Estimates from a network trained on simulations for known or invented materials.

According to ML-r²SCAN, the (01-12) surface of CaGa3N3 [R3m] (from the bulk band edges) has an E$_{vac}$ − E$_{CBM}$ of 1.98 eV.